Output of a DFT surrogate for possibly hypothetical materials (not calculations):

ML-DFT (r2SCAN) run on Au1 In1 La1 Sr1 in Amm2, No. 38 finished: Debye temperature = 157 K
ML-DFT (r2SCAN) run on Li3 O4 Rb1 Ti1 in P1̄, No. 2 finished: Debye temperature = 463 K
ML-DFT (r2SCAN) run on Tl2AgNpS4 in P2/m finished: Debye temperature = 172 K
ML-DFT (r2SCAN) run on Br2 Eu2 O3 Si1 in Cc, No. 9 finished: Debye temperature = 234 K
ML-DFT (r2SCAN) run on Zr2Ru2Pt9Au3 in Amm2 finished: Debye temperature = 272 K
ML-DFT (r2SCAN) run on Ca5Cu4AgRh3 in P4/mmm finished: Debye temperature = 274 K
ML-DFT (r2SCAN) run on Ge1 O3 Sc4 in I4/mmm, No. 139 finished: Debye temperature = 593 K
ML-DFT (r2SCAN) run on Ag1 Ca2 In7 in P4̄m2, No. 115 finished: Debye temperature = 177 K
ML-r2SCAN+U run on Ba1 Co1 O8 V2 in R3̄, No. 148 finished: Debye temperature = 403 K
ML-DFT (r2SCAN) run on Au1 Ir1 Ta2 in P4/mmm, No. 123 finished: Debye temperature = 303 K
ML-DFT (r2SCAN) run on Ni1 Pd9 Sc2 Ti2 Zr10 in R3̄m, No. 166 finished: Debye temperature = 284 K
ML-DFT (r2SCAN) run on Al3 F1 O4 in Cc, No. 9 finished: Debye temperature = 919 K
ML-r2SCAN+rVV10 run on Ca2 P2 Se6 in R3̄, No. 148 finished: Debye temperature = 203 K
ML-DFT (r2SCAN) run on Ag1 Au10 Sr1 in Pmmm, No. 47 finished: Debye temperature = 162 K
ML-DFT (r2SCAN) run on B4 La1 in P4/mbm, No. 127 finished: Debye temperature = 799 K
ML-DFT (r2SCAN) run on Ga1 Hf2 Zn2 in Cmmm, No. 65 finished: Debye temperature = 334 K
ML-DFT (r2SCAN) run on Au3 La1 O12 Sc4 in Im3̄, No. 204 finished: Debye temperature = 503 K
ML-DFT (r2SCAN) run on Mo8 O28 Si1 Sr2 in P2₁/m, No. 11 finished: Debye temperature = 373 K
ML-DFT (r2SCAN) run on Mg2CuHg4 in I4/mmm finished: Debye temperature = 145 K
ML-DFT (r2SCAN) run on B1 Cr1 Ru1 in Pmma, No. 51 finished: Debye temperature = 635 K
ML-DFT (r2SCAN) run on Fe1 Pt2 Sn1 Zn2 Zr3 in Amm2, No. 38 finished: Debye temperature = 295 K
ML-r2SCAN+rVV10 run on ordered InSb₀.₅P₀.₅ in P4̄m2, No. 115 finished: Debye temperature = 240 K
ML-DFT (r2SCAN) run on B7 Mn1 Ta3 in Cmcm, No. 63 finished: Debye temperature = 695 K
ML-DFT (r2SCAN) run on Au1 Pt1 Rh1 Ti1 in I4̄m2, No. 119 finished: Debye temperature = 321 K